Task: estimate the ML-HSE06 + SOC result for the In$_{0.375}$Ga$_{0.625}$As$_{0.375}$Sb$_{0.625}$/Al$_{0.75}$Ga$_{0.25}$As$_{0.0625}$Sb$_{0.9375}$ heterojunction, strained to AlP (001) (remark: this method failed a lab check).
Answer: valence band offset (In$_{0.375}$Ga$_{0.625}$As$_{0.375}$Sb$_{0.625}$ relative to Al$_{0.75}$Ga$_{0.25}$As$_{0.0625}$Sb$_{0.9375}$) 0.21 eV

Q: What does ML-HSE06 + SOC give for the GaP$_{0.25}$Sb$_{0.75}$/MgS heterojunction, strained to GaSb (001) (remark: this method failed a lab check)?
A: The valence band offset (GaP$_{0.25}$Sb$_{0.75}$ relative to MgS) is 2.37 eV.

Task: estimate the ML-HSE06 + SOC result for the AlAs$_{0.875}$P$_{0.125}$/GaAs$_{0.75}$Sb$_{0.25}$ heterojunction, strained to GaSb (001) (remark: this method failed a lab check).
Answer: valence band offset (AlAs$_{0.875}$P$_{0.125}$ relative to GaAs$_{0.75}$Sb$_{0.25}$) -0.67 eV

Task: estimate the ML-HSE06 + SOC result for the Al$_{0.9375}$Ga$_{0.0625}$As$_{0.3125}$P$_{0.6875}$/Al$_{0.9375}$Ga$_{0.0625}$P heterojunction, strained to In$_{0.5}$Al$_{0.5}$As (001) (remark: this method failed a lab check).
Answer: valence band offset (Al$_{0.9375}$Ga$_{0.0625}$As$_{0.3125}$P$_{0.6875}$ relative to Al$_{0.9375}$Ga$_{0.0625}$P) 0.09 eV

Task: estimate the ML-HSE06 + SOC result for the InP/In$_{0.1875}$Al$_{0.75}$Ga$_{0.0625}$As$_{0.25}$Sb$_{0.75}$ heterojunction, strained to InAs (001) (remark: this method failed a lab check).
Answer: valence band offset (InP relative to In$_{0.1875}$Al$_{0.75}$Ga$_{0.0625}$As$_{0.25}$Sb$_{0.75}$) -0.47 eV

Task: estimate the ML-HSE06 + SOC result for the AlAs$_{0.25}$P$_{0.75}$/AlAs$_{0.375}$P$_{0.625}$ heterojunction, strained to GaP (110) (remark: this method failed a lab check).
Answer: valence band offset (AlAs$_{0.25}$P$_{0.75}$ relative to AlAs$_{0.375}$P$_{0.625}$) -0.11 eV

Q: What does ML-HSE06 + SOC give for the AlN/In$_{0.1875}$Al$_{0.8125}$N heterojunction, strained to GaN (10−10) (remark: this method failed a lab check)?
A: The valence band offset (AlN relative to In$_{0.1875}$Al$_{0.8125}$N) is -0.30 eV.

Q: What does ML-HSE06 + SOC give for the In$_{0.0625}$Al$_{0.9375}$As/Al$_{0.125}$Ga$_{0.875}$As$_{0.9375}$Sb$_{0.0625}$ heterojunction, strained to GaAs (001) (remark: this method failed a lab check)?
A: The valence band offset (In$_{0.0625}$Al$_{0.9375}$As relative to Al$_{0.125}$Ga$_{0.875}$As$_{0.9375}$Sb$_{0.0625}$) is -0.56 eV.

Task: estimate the ML-HSE06 + SOC result for the In$_{0.0625}$Ga$_{0.9375}$Sb/In$_{0.625}$Ga$_{0.375}$As$_{0.625}$Sb$_{0.375}$ heterojunction, strained to GaAs$_{0.0625}$Sb$_{0.9375}$ (001) (remark: this method failed a lab check).
Answer: valence band offset (In$_{0.0625}$Ga$_{0.9375}$Sb relative to In$_{0.625}$Ga$_{0.375}$As$_{0.625}$Sb$_{0.375}$) 0.31 eV

Task: estimate the ML-HSE06 + SOC result for the Al$_{0.125}$Ga$_{0.875}$As/ZnSe heterojunction, strained to GaAs (001) (remark: this method failed a lab check).
Answer: valence band offset (Al$_{0.125}$Ga$_{0.875}$As relative to ZnSe) 0.86 eV

Q: What does ML-HSE06 + SOC give for the Al$_{0.0625}$Ga$_{0.9375}$Sb/In$_{0.25}$Ga$_{0.75}$Sb heterojunction, strained to GaSb (001) (remark: this method failed a lab check)?
A: The valence band offset (Al$_{0.0625}$Ga$_{0.9375}$Sb relative to In$_{0.25}$Ga$_{0.75}$Sb) is -0.12 eV.

Task: estimate the ML-HSE06 + SOC result for the Ge/AlAs$_{0.9375}$Sb$_{0.0625}$ heterojunction, strained to GaAs (001) (remark: this method failed a lab check).
Answer: valence band offset (Ge relative to AlAs$_{0.9375}$Sb$_{0.0625}$) 1.06 eV

Q: What does ML-HSE06 + SOC give for the Al$_{0.125}$Ga$_{0.875}$As$_{0.1875}$Sb$_{0.8125}$/Al$_{0.9375}$Ga$_{0.0625}$As heterojunction, strained to InAs (001) (remark: this method failed a lab check)?
A: The valence band offset (Al$_{0.125}$Ga$_{0.875}$As$_{0.1875}$Sb$_{0.8125}$ relative to Al$_{0.9375}$Ga$_{0.0625}$As) is 0.70 eV.

Q: What does ML-HSE06 + SOC give for the In$_{0.9375}$Al$_{0.0625}$As/Hg$_{0.375}$Cd$_{0.375}$Mg$_{0.25}$S$_{0.625}$Se$_{0.375}$ heterojunction, strained to GaSb (001) (remark: this method failed a lab check)?
A: The valence band offset (In$_{0.9375}$Al$_{0.0625}$As relative to Hg$_{0.375}$Cd$_{0.375}$Mg$_{0.25}$S$_{0.625}$Se$_{0.375}$) is 0.81 eV.

Task: estimate the ML-HSE06 + SOC result for the InP/In$_{0.625}$Al$_{0.375}$As$_{0.75}$P$_{0.25}$ heterojunction, strained to InP (110) (remark: this method failed a lab check).
Answer: valence band offset (InP relative to In$_{0.625}$Al$_{0.375}$As$_{0.75}$P$_{0.25}$) -0.18 eV

Task: estimate the ML-HSE06 + SOC result for the Zn$_{0.5625}$Cd$_{0.4375}$Se/In$_{0.1875}$Al$_{0.8125}$As$_{0.6875}$Sb$_{0.3125}$ heterojunction, strained to In$_{0.625}$Al$_{0.375}$As (001) (remark: this method failed a lab check).
Answer: valence band offset (Zn$_{0.5625}$Cd$_{0.4375}$Se relative to In$_{0.1875}$Al$_{0.8125}$As$_{0.6875}$Sb$_{0.3125}$) -0.85 eV

Task: estimate the ML-HSE06 + SOC result for the In$_{0.0625}$Ga$_{0.9375}$As$_{0.0625}$Sb$_{0.9375}$/InAs$_{0.375}$P$_{0.625}$ heterojunction, strained to GaSb (001) (remark: this method failed a lab check).
Answer: valence band offset (In$_{0.0625}$Ga$_{0.9375}$As$_{0.0625}$Sb$_{0.9375}$ relative to InAs$_{0.375}$P$_{0.625}$) 0.69 eV

Task: estimate the ML-HSE06 + SOC result for the In$_{0.1875}$Al$_{0.125}$Ga$_{0.6875}$N/In$_{0.25}$Al$_{0.75}$N heterojunction, strained to GaN (0001) (remark: this method failed a lab check).
Answer: valence band offset (In$_{0.1875}$Al$_{0.125}$Ga$_{0.6875}$N relative to In$_{0.25}$Al$_{0.75}$N) 0.28 eV

Task: estimate the ML-HSE06 + SOC result for InAs0.8125Sb0.1875/In0.25Al0.25Ga0.5As0.25Sb0.75 on GaSb(110) (remark: this method failed a lab check).
Answer: valence band offset (InAs$_{0.8125}$Sb$_{0.1875}$ relative to In$_{0.25}$Al$_{0.25}$Ga$_{0.5}$As$_{0.25}$Sb$_{0.75}$) -0.19 eV

Q: What does ML-HSE06 + SOC give for the In$_{0.0625}$Al$_{0.8125}$Ga$_{0.125}$N/In$_{0.0625}$Al$_{0.9375}$N heterojunction, strained to GaN (0001) (remark: this method failed a lab check)?
A: The valence band offset (In$_{0.0625}$Al$_{0.8125}$Ga$_{0.125}$N relative to In$_{0.0625}$Al$_{0.9375}$N) is 0.05 eV.

Task: estimate the ML-HSE06 + SOC result for the In$_{0.6875}$Al$_{0.3125}$As$_{0.8125}$P$_{0.1875}$/In$_{0.625}$Al$_{0.375}$As$_{0.75}$P$_{0.25}$ heterojunction, strained to MgS$_{0.5}$Se$_{0.5}$ (110) (remark: this method failed a lab check).
Answer: valence band offset (In$_{0.6875}$Al$_{0.3125}$As$_{0.8125}$P$_{0.1875}$ relative to In$_{0.625}$Al$_{0.375}$As$_{0.75}$P$_{0.25}$) 0.10 eV

Q: What does ML-HSE06 + SOC give for the ZnS$_{0.3125}$Se$_{0.5}$Te$_{0.1875}$/Hg$_{0.1875}$Zn$_{0.375}$Mg$_{0.4375}$S$_{0.4375}$Se$_{0.5625}$ heterojunction, strained to GaAs (001) (remark: this method failed a lab check)?
A: The valence band offset (ZnS$_{0.3125}$Se$_{0.5}$Te$_{0.1875}$ relative to Hg$_{0.1875}$Zn$_{0.375}$Mg$_{0.4375}$S$_{0.4375}$Se$_{0.5625}$) is 0.63 eV.

Q: What does ML-HSE06 + SOC give for the Si$_{0.09375}$Ge$_{0.90625}$/MgS$_{0.875}$Te$_{0.125}$ heterojunction, strained to AlAs$_{0.25}$P$_{0.75}$ (001) (remark: this method failed a lab check)?
A: The valence band offset (Si$_{0.09375}$Ge$_{0.90625}$ relative to MgS$_{0.875}$Te$_{0.125}$) is 2.14 eV.

Q: What does ML-HSE06 + SOC give for the In$_{0.6875}$Ga$_{0.3125}$P/GaAs$_{0.625}$Sb$_{0.375}$ heterojunction, strained to Al$_{0.375}$Ga$_{0.625}$Sb (110) (remark: this method failed a lab check)?
A: The valence band offset (In$_{0.6875}$Ga$_{0.3125}$P relative to GaAs$_{0.625}$Sb$_{0.375}$) is -0.56 eV.

Task: estimate the ML-HSE06 + SOC result for the GaAs$_{0.6875}$Sb$_{0.3125}$/In$_{0.1875}$Al$_{0.8125}$As heterojunction, strained to GaAs (001) (remark: this method failed a lab check).
Answer: valence band offset (GaAs$_{0.6875}$Sb$_{0.3125}$ relative to In$_{0.1875}$Al$_{0.8125}$As) 0.87 eV

Task: estimate the ML-HSE06 + SOC result for the In$_{0.25}$Al$_{0.1875}$Ga$_{0.5625}$As/Al$_{0.6875}$Ga$_{0.3125}$As$_{0.5}$P$_{0.5}$ heterojunction, strained to Ge (110) (remark: this method failed a lab check).
Answer: valence band offset (In$_{0.25}$Al$_{0.1875}$Ga$_{0.5625}$As relative to Al$_{0.6875}$Ga$_{0.3125}$As$_{0.5}$P$_{0.5}$) 0.59 eV

Q: What does ML-HSE06 + SOC give for the Al$_{0.0625}$Ga$_{0.9375}$As$_{0.5}$Sb$_{0.5}$/In$_{0.125}$Ga$_{0.875}$As$_{0.8125}$P$_{0.1875}$ heterojunction, strained to GaAs (110) (remark: this method failed a lab check)?
A: The valence band offset (Al$_{0.0625}$Ga$_{0.9375}$As$_{0.5}$Sb$_{0.5}$ relative to In$_{0.125}$Ga$_{0.875}$As$_{0.8125}$P$_{0.1875}$) is 0.68 eV.

Task: estimate the ML-HSE06 + SOC result for the In$_{0.25}$Al$_{0.75}$P/InAs$_{0.8125}$P$_{0.1875}$ heterojunction, strained to In$_{0.375}$Al$_{0.625}$As (001) (remark: this method failed a lab check).
Answer: valence band offset (In$_{0.25}$Al$_{0.75}$P relative to InAs$_{0.8125}$P$_{0.1875}$) -0.72 eV

Task: estimate the ML-HSE06 + SOC result for the In$_{0.4375}$Ga$_{0.5625}$As/In$_{0.25}$Al$_{0.375}$Ga$_{0.375}$As heterojunction, strained to GaAs (001) (remark: this method failed a lab check).
Answer: valence band offset (In$_{0.4375}$Ga$_{0.5625}$As relative to In$_{0.25}$Al$_{0.375}$Ga$_{0.375}$As) 0.26 eV

Task: estimate the ML-HSE06 + SOC result for the In$_{0.1875}$Al$_{0.75}$Ga$_{0.0625}$As$_{0.1875}$P$_{0.8125}$/GaAs$_{0.9375}$P$_{0.0625}$ heterojunction, strained to InP (001) (remark: this method failed a lab check).
Answer: valence band offset (In$_{0.1875}$Al$_{0.75}$Ga$_{0.0625}$As$_{0.1875}$P$_{0.8125}$ relative to GaAs$_{0.9375}$P$_{0.0625}$) -0.65 eV

Q: What does ML-HSE06 + SOC give for the AlAs$_{0.3125}$P$_{0.6875}$/In$_{0.3125}$Ga$_{0.6875}$P heterojunction, strained to GaAs (110) (remark: this method failed a lab check)?
A: The valence band offset (AlAs$_{0.3125}$P$_{0.6875}$ relative to In$_{0.3125}$Ga$_{0.6875}$P) is -0.35 eV.

Task: estimate the ML-HSE06 + SOC result for the In$_{0.5}$Ga$_{0.5}$P/GaAs$_{0.9375}$Sb$_{0.0625}$ heterojunction, strained to InP (110) (remark: this method failed a lab check).
Answer: valence band offset (In$_{0.5}$Ga$_{0.5}$P relative to GaAs$_{0.9375}$Sb$_{0.0625}$) -0.48 eV